Surrogate-model predictions

According to ML-predicted r2SCAN+rVV10, PdGa(110) [P2_13] with a ScRh3(110) [Pm-3m] overlayer has an interfacial work of separation of 4.07 J/m².
At the ML-predicted r2SCAN+rVV10 level, osmium diphosphide (010) [Pnnm] with a niobium(110) [Im-3m] overlayer (remark: this method failed a lab check: work of separation) shows an interfacial work of separation of 4.15 J/m².
At the ML-predicted r2SCAN+rVV10 level, Sr4As2O(001) [I4/mmm] with a Nb21S8(100) [I4/m] overlayer (remark: this method failed a lab check: work of separation) shows an interfacial work of separation of 1.14 J/m².
At the ML-predicted r2SCAN+rVV10 level, calcium chloride (100) [Pnnm] with a FeCo(110) [Pm-3m] overlayer (remark: this method failed a lab check: work of separation) shows an interfacial work of separation of 0.73 J/m².
According to ML-predicted r2SCAN+rVV10, P-3m1 PtTe2(0001) on P63/mmc Mg(10-10) has an interfacial work of separation of 0.91 J/m².
At the ML-predicted r2SCAN+rVV10 level, tungsten(110) in contact with Ti-terminated Ti2AlN(0001) (remark: this method has passed no lab check, and failed one on pairs that react) shows an interfacial work of separation of 6.2 J/m².
At the ML-predicted r2SCAN+rVV10 level, indium germanate (111) [C2/m] with a dicobalt silicide (100) [Pnma] overlayer (remark: this method failed a lab check: work of separation) shows an interfacial work of separation of 2.32 J/m².
At the ML-predicted r2SCAN+rVV10 level, Fm-3m NdSe(100) on P63/mmc YCuO2(11-22) (remark: this method failed a lab check: work of separation) shows an interfacial work of separation of 1.36 J/m².
At the ML-predicted r2SCAN+rVV10 level, Cmce P(010) on P-4m2 InGaSb2(112) [zincblende (110)] shows an interfacial work of separation of 0.24 J/m².
At the ML-predicted r2SCAN+rVV10 level, P63/mmc Mg(10-10) on Pmc21 InGaN2(100) [wurtzite (11-20)] (remark: this method failed a lab check: work of separation) shows an interfacial work of separation of 2.08 J/m².
At the ML-predicted r2SCAN+rVV10 level, TbMg(100) [Pm-3m] with a TaIr3(110) [Pm-3m] overlayer shows an interfacial work of separation of 4.5 J/m².
According to ML-predicted r2SCAN+rVV10, beryllium(0001) [P6_3/mmc] with a lead(110) [Fm-3m] overlayer has an interfacial work of separation of 1.29 J/m².
According to ML-predicted r2SCAN+rVV10, diplatinum silicide (112) [I4/mmm] with a Zr3O(10-11) [R-3c] overlayer has an interfacial work of separation of 3.89 J/m².
According to ML-predicted r2SCAN+rVV10, titanium nitride (100) [Fm-3m] with an IrGe(001) [Pnma] overlayer has an interfacial work of separation of 1.64 J/m².
According to ML-predicted r2SCAN+rVV10, VRh3(110) [Pm-3m] with a cobalt monoboride (210) [Pnma] overlayer has an interfacial work of separation of 4.65 J/m².
At the ML-predicted r2SCAN+rVV10 level, barium hexafluorogermanate (11-20) [R-3m] with a rubidium hexachloroplumbate (111) [Fm-3m] overlayer shows an interfacial work of separation of 0.32 J/m².
At the ML-predicted r2SCAN+rVV10 level, titanium diantimonide (112) [I4/mcm] with an iron(110) [Im-3m] overlayer shows an interfacial work of separation of 3.2 J/m².
According to ML-predicted r2SCAN+rVV10, Ti3InN(100) [Pm-3m] with a niobium nitride (100) [Fm-3m] overlayer has an interfacial work of separation of 2.94 J/m².
According to ML-predicted r2SCAN+rVV10, LaGa2(10-11) [P6/mmm] with a Nb5B6(010) [Cmmm] overlayer has an interfacial work of separation of 2.97 J/m².
According to ML-predicted r2SCAN+rVV10, cobalt sulfarsenide (010) [Pca2_1] with a lanthanum aluminate (110) [Pm-3m] overlayer has an interfacial work of separation of 0.89 J/m².
At the ML-predicted r2SCAN+rVV10 level, yttrium orthoaluminate (110) [Pnma] with a rhodium(111) [Fm-3m] overlayer (remark: this method failed a lab check: work of separation) shows an interfacial work of separation of 1.36 J/m².
At the ML-predicted r2SCAN+rVV10 level, CsS(101) [Immm] with a barium zinc fluoride (010) [Cmc2_1] overlayer shows an interfacial work of separation of 0.35 J/m².
According to ML-predicted r2SCAN+rVV10, Pm-3m HfIr3(100) on I4/mmm Rb2HgO2(110) (remark: this method failed a lab check: work of separation) has an interfacial work of separation of 2.22 J/m².
At the ML-predicted r2SCAN+rVV10 level, zinc germanium phosphide (110) [I-42d] with a diyttrium carbide (10-14) [R-3m] overlayer (remark: this method failed a lab check: work of separation) shows an interfacial work of separation of 1.98 J/m².
At the ML-predicted r2SCAN+rVV10 level, lead(II) oxide (100) [Pbcm] with a palladium ditelluride (0001) [P-3m1] overlayer (remark: this method failed a lab check: work of separation) shows an interfacial work of separation of 0.36 J/m².
At the ML-predicted r2SCAN+rVV10 level, osmium(10-10) [P6_3/mmc] with a niobium digermanide (10-11) [P6_222] overlayer shows an interfacial work of separation of 4.15 J/m².
According to ML-predicted r2SCAN+rVV10, I41/amd Sn(100) on P3121 GeO2(10-10) (remark: this method failed a lab check: work of separation) has an interfacial work of separation of 1.6 J/m².
At the ML-predicted r2SCAN+rVV10 level, Pmc21 AlInN2(010) [wurtzite (10-10)] on P212121 BaSiO3(001) shows an interfacial work of separation of 1.41 J/m².
According to ML-predicted r2SCAN+rVV10, gold(001) in contact with tantalum pentoxide (110) (remark: this method failed a lab check: a work of adhesion's change between two substrates) has an interfacial work of separation of 0.78 J/m².
At the ML-predicted r2SCAN+rVV10 level, Pm-3m HoTl(110) on I-42d CuGaS2(103) (remark: this method failed a lab check: work of separation) shows an interfacial work of separation of 2.02 J/m².
According to ML-predicted r2SCAN+rVV10, Li(110) on ScN(001) (rock salt structure) (remark: this method failed its lab check) has an interfacial work of separation of 1.14 J/m².
At the ML-predicted r2SCAN+rVV10 level, potassium chloride (100) [Fm-3m] with a K2MgH4(001) [I4/mmm] overlayer shows an interfacial work of separation of 0.17 J/m².